compound  space group  case  method  remark  transition level above valence band (0/-1) [eV]
Tl6CuW3F21  P21/c  Pb on Tl's site  ML-r²SCAN with HSE06 band edges  further charges may be stable  2.4
CdCuTeF  P4₂/mnm  missing Cu atom (VCu)  ML-DD-RSH-CAM  further charges may be stable  0.1
CaMoO₄ (calcium molybdate)  I4₁/a  interstitial H atom (Hᵢ)  ML-DD-RSH-CAM  further charges may be stable  5.7
Sr2Si  Pnma  Zn on Si's site  ML-r²SCAN with HSE06 band edges  further charges may be stable  0.6
SnP₂Se₄  Cccm  Y atom occupying a Sn lattice site (YSn)  ML-HSE  further charges may be stable  1.1
Sb₂AsS₂  C2/m  N atom occupying a S lattice site (NS)  ML-r²SCAN+rVV10 with HSE06 band edges  further charges may be stable  0.0
RaSiF₆  R3̄m  interstitial F (Fᵢ)  ML-r²SCAN with HSE06 band edges  further charges may be stable  3.2
Hf₂RhIrAs₂  Pm  Si atom occupying an As lattice site (SiAs)  ML-r²SCAN with HSE06 band edges  further charges may be stable  0.0
AlPO₄ (aluminium phosphate)  P3₁21  Mg atom occupying an Al lattice site (MgAl)  ML-r²SCAN with HSE06 band edges  further charges may be stable  2.2
MnAl3P2Te2  P-4m2  N on P's site  ML-DD-RSH-CAM  further charges may be stable  0.8
Ca2TiSnSi2O10  P-1  Zn on Ca's site  ML-DD-RSH-CAM  further charges may be stable  5.7
LaSiP₃  P2₁/c  S atom occupying a P lattice site (SP)  ML-r²SCAN with HSE06 band edges  further charges may be stable  1.3
Y₂O₃ (yttria)  C2/m  Mg atom occupying an Y lattice site (MgY)  ML-r²SCAN with HSE06 band edges  further charges may be stable  1.0
La3YGa4O12  R3c  Ga vacancy  ML-r²SCAN with HSE06 band edges  further charges may be stable  1.3
Zr₂SeS₃  C2/m  Al atom occupying a Zr lattice site (AlZr)  ML-DD-RSH-CAM  further charges may be stable  0.2
Ba3AlF9  Pnma  S on F's site  ML-r²SCAN with HSE06 band edges  further charges may be stable  4.2
Zn3SeTe2  Cc  Se on Zn's site  ML-r²SCAN with HSE06 band edges  further charges may be stable  1.4
Ag2MgSnS4  I-4  N on S's site  ML-r²SCAN with HSE06 band edges  further charges may be stable  0.8
PtN₂S₂  C2/m  interstitial Cu atom (Cuᵢ)  ML-HSE  further charges may be stable  2.4
CuInSiS₄  I4̄  Zn atom occupying an In lattice site (ZnIn)  ML-DD-RSH-CAM  further charges may be stable  1.2
Tl₃BSe₃  P2₁/m  Si atom occupying a B lattice site (SiB)  ML-r²SCAN+rVV10 with HSE06 band edges  further charges may be stable  0.7
BaCrCl₅  P2₁2₁2₁  S atom occupying a Cl lattice site (SCl)  ML-r²SCAN with HSE06 band edges  further charges may be stable  2.1
SbOF (antimony(III) oxyfluoride)  Pnma  N atom occupying an O lattice site (NO)  ML-DD-RSH-CAM  further charges may be stable  1.6
MgS (magnesium sulphide)  P3m1  Mg on the S site (MgS)  ML-HSE  further charges may be stable  4.2